Calculated results with some random noise added

At the approximate HSE06 level, a defect pair of a tantalum-for-hafnium substitution and an interstitial hydrogen atom (Ta_Hf–H_i) in polar orthorhombic HfO2 (Pca2_1) (remark: some electrons of Ta_Hf–H_i(-6) may be the host's own; Ta_Hf–H_i(-6) may not be converged; some electrons of Ta_Hf(-5) may be the host's own; Ta_Hf(-5) may not be converged) shows a binding energy (positive if they attract) (Ta_Hf(-5) + H_i(-1) → Ta_Hf–H_i(-6)) of 0.01 eV.